formula, symmetry, system, theory, remark, result
YTaO4(010) with a Pb(001) overlayer, -, -, ML-r²SCAN+rVV10 with HSE06 band edges, -, n-type Schottky barrier height 1.06 eV
CaCuScSe3, Cmcm, -, ML-HSE06, -, predicted band gap 1.51 eV
Ca4SnTe5, R-3m, -, ML-HSE06, -, heat of formation -1.54 eV/atom
SrGeTeO6, P312, lithium substitutional on strontium, ML-r²SCAN with HSE06 band edges, further charges may be stable, (0/−1) acceptor level above the valence band 1.54 eV
GaP(100) covered by Hf2Ni, -, -, ML-r2SCAN, -, interface energy -0.35 J/m^2
MnC4O5N, C2/c, -, ML-r2SCAN, -, electron band mass 8.1 m_0
KLaPtSe4, P2/c, -, ML-r2SCAN, -, r2SCAN-calculated ε_inf 7.89
"Si(111) covered by La3S4, with S segregation", -, -, ML-r²SCAN with HSE06 band edges, this method failed a lab check, n-type Schottky barrier height 0.33 eV
C30H38N4O6S2, P-1, -, ML-r2SCAN, -, static relative permittivity 3.94
MgCl2(0001) (P-3m1) on Ba2CaWO6(112) (I4/m), -, -, ML-r²SCAN+rVV10 with HSE06 band edges, -, valence band offset ΔE_v (positive if lower in Ba2CaWO6) -1.86 eV
Ca6MgNi, I4/mmm, -, ML-r2SCAN, -, heat of formation 0.00 eV/atom
Zn7Ni5Pt4, Amm2, -, ML-HSE06, -, predicted band gap 0.00 eV
Mg2TiNbO5N, Pbca, -, ML-HSE06, -, optical dielectric constant 4.70
Bi14Sb3As3, R3m, -, ML-r²SCAN+rVV10, -, plasma energy ħω_p 1.58 eV
AlGaN2(000-1) covered by RhAs, -, -, ML-r2SCAN, -, interface energy 1.95 J/m^2
HfGeSn, P-42m, -, ML-r2SCAN, -, resistivity ρ at 300 K 17.2 μΩ cm
"SrZr0.5Ti0.5O3/BiScO3, (001) orientation, at the in-plane lattice constant of Ba0.5Pb0.5TiO3", -, -, an ML model of a dielectric-dependent hybrid with spin–orbit coupling, this method failed a lab check, conduction band offset ΔE_c (positive if lower in SrZr0.5Ti0.5O3) 0.00 eV
SrGa2O(BO3)2, P21, -, ML-r2SCAN, -, modulus of rigidity 31.0 GPa
V10Ge3Si3, Fmm2, (100) surface plane, ML-r2SCAN, -, surface formation energy 2.23 J/m^2
"SiGe (87.5% Ge)/ZnCdSe (81.25% Zn), (001) orientation, at the in-plane lattice constant of Si0.5Ge0.5", -, -, ML-HSE06 with spin–orbit coupling, this method failed a lab check, valence band offset ΔE_v (positive if lower in Zn0.8125Cd0.1875Se) 1.32 eV
amorphous Al2O3 covered by Al3Ir, -, -, ML-r2SCAN, a learned potential made the glass; this method failed a lab check, eWF 3.65 eV
amorphous Zr88Mo12 oxide, -, -, ML-r²SCAN with HSE06's shift, a learned potential made the glass; this method failed a lab check, predicted Tauc gap 4.08 eV
Co2Al9(001) (P21/c)/MgO(100) (Fm-3m) interface, -, -, ML-r²SCAN+rVV10 with HSE06 band edges, this method failed a lab check, n-type Schottky barrier height 2.47 eV
AgGaO2, R-3m, (01-12) surface plane, an ML model of the study of adsorption in HSE06+D4 (starting from r²SCAN's structures), -, energy of adsorption of hydrogen from D4-corrected HSE06 0.31 eV
Cu with Li in solid solution (900 K), -, -, ML-r2SCAN, -, free energy of solute segregation to grain boundaries -0.23 eV
Ni2CuO4, I4/mmm, -, ML-r2SCAN, without LO-TO splitting, highest-frequency Γ mode without LO–TO splitting 652 cm^-1
La2Pa2Te7Pb4S2, R3m, -, ML-r²SCAN+rVV10, -, K_0 45.7 GPa
Gd4IrTe3, R-3m, -, ML-r2SCAN, -, K_0 61 GPa
GaN(0001) covered by NiP, -, -, ML-r²SCAN with HSE06 band edges, this method failed a lab check, n-type Schottky barrier height 1.04 eV
Sb, R-3m, single strontium impurity atom, ML-r²SCAN+rVV10, -, ΔH_sol (elemental solute reference) -1.16 eV
AgHg2BS4, I-42m, "(102) surface plane, from the bulk band edges", ML-r2SCAN, -, ionisation energy 5.87 eV
Th2Mn3CuP4, Pm-3m, -, ML-r2SCAN, -, modulus of rigidity 56 GPa